Machine-learning estimates, not calculations

We ran estimated HSE06 on a Cd atom occupying a Zn site next to a Na atom at an interstitial site in zinc-blende ZnTe and found that its equilibrium binding energy at the conduction band's bottom is 0.11 eV. When interstitial C next to interstitial H in beta-Si3N4 is calculated with ML-HSE06, the stabilization energy of the pair in C_i(-1) + H_i(+1) → C_i–H_i(0) is 2.83 eV. When interstitial Be next to interstitial Na in bulk 2H-WS2 is calculated with ML-predicted HSE06, the binding energy evaluated at the valence band's top is -1.57 eV. When a nearest-neighbor pair of a N_i interstitial and Au substituting for Si in diamond cubic Si is calculated with ML-estimated HSE06, the E_B (neutral) is 1.46 eV.